| Crystal | Symmetry | Case | Method | κ$_{ph}$ [W/m-K] |
|---|---|---|---|---|
| InZn$_{2}$CuSe$_{4}$ | Pmn2$_{1}$, No. 31 | at 300 K | ML-DFT (r2SCAN) | 7 |
| ScLaSrSe$_{4}$ | P2/m, No. 10 | at 300 K | ML-r2SCAN+rVV10 | 3.0 |
| barium yttrium oxide | C2/m, No. 12 | at 300 K | ML-r2SCAN+rVV10 | 5 |
| MgCu$_{4}$Si$_{2}$NiO$_{10}$ | C2/m, No. 12 | at 300 K | ML-r2SCAN+U | 4 |
| Sr$_{11}$C$_{2}$N$_{10}$ | P4$_{2}$/mnm, No. 136 | at 300 K | ML-DFT (r2SCAN) | 1.1 |
| rhombohedral gadolinium oxide fluoride | - | at 300 K | ML-DFT (r2SCAN) | 7 |
| Pt$_{2}$BaP$_{3}$ | P2$_{1}$/c, No. 14 | at 300 K | ML-DFT (r2SCAN) | 2.5 |
| MgAcSrAsO$_{6}$ | P4/nmm, No. 129 | at 300 K | ML-DFT (r2SCAN) | 5 |
| YBi3(BO3)4 | C2/c | at 300 K | ML-DFT (r2SCAN) | 1.4 |
| GaTe | P-6m2 | at 300 K | ML-r2SCAN+rVV10 | 12 |
| Hg3Te2Br2 | I213 | at 300 K | ML-r2SCAN+rVV10 | 0.4 |
| ordered Sr$_{0.625}$Ca$_{0.375}$Se | R$\bar{3}$m, No. 166 | at 300 K | ML-r2SCAN+rVV10 | 8 |
| Mn$_{3}$Cs$_{2}$Se$_{4}$ | Ibam, No. 72 | at 300 K | ML-r2SCAN+rVV10 | 1.5 |
| Ga$_{2}$SiP$_{2}$Se$_{2}$S$_{3}$ | P3m1, No. 156 | at 300 K | ML-r2SCAN+rVV10 | 14 |
| CrCuKF$_{6}$ | C2/c, No. 15 | at 300 K | ML-r2SCAN+U | 1.3 |
| AlCuAg$_{2}$F$_{6}$ | C2/m, No. 12 | at 300 K | ML-DFT (r2SCAN) | 1.3 |
| AsMn$_{4}$O$_{8}$ | C2/m, No. 12 | at 300 K | ML-r2SCAN+U | 10 |
| silver indium oxide | P6$_{3}$/mmc, No. 194 | at 300 K | ML-DFT (r2SCAN) | 23 |
| BaSnBe$_{2}$B$_{2}$O$_{6}$F$_{2}$ | P$\bar{3}$, No. 147 | at 300 K | ML-DFT (r2SCAN) | 3.1 |
| V$_{2}$CoZn$_{2}$O$_{8}$ | Cmce, No. 64 | at 300 K | ML-r2SCAN+U | 4 |
| Al$_{3}$Sc$_{6}$RbO$_{14}$ | Pm, No. 6 | at 300 K | ML-DFT (r2SCAN) | 5 |
| Cs8Sc4In3BiO16 | P-1 | at 300 K | ML-DFT (r2SCAN) | 1.1 |
| Cr1 F7 Ti1 | C2221 | at T = 300 K | ML-r2SCAN+U | 4 |
| AlInLi$_{2}$Te$_{4}$ | I$\bar{4}$, No. 82 | at 300 K | ML-r2SCAN+rVV10 | 5 |